Surrogate-model predictions

Formula  Symmetry  Case  Method  Result
3C-SiC  -  substitutional B on the Si sublattice beside an Al_C substitution  ML-predicted HSE06  binding energy associated with Al_C(+1) + B_Si(0) → Al_C–B_Si(+1) 2.75 eV
α-Al2O3  -  1NN complex of the S-on-O substitution with Lu on the Al sublattice  estimated HSE06  neutral complex dissociation energy 0.09 eV
wurtzite AlN  -  nearest-neighbour configuration of Ti occupying one Al site and substitutional Te on the N site  ML-HSE06  neutral binding energy 1.97 eV
polar orthorhombic HfO2  -  nearest-neighbor pair of a vacant Hf site and substitutional N on the O sublattice  ML-HSE06  binding energy of the pair in charge state -5 -0.75 eV
diamond cubic Si  Fd-3m  Si interstitial beside Ag on the Si site  ML-HSE06  neutral binding energy 3.09 eV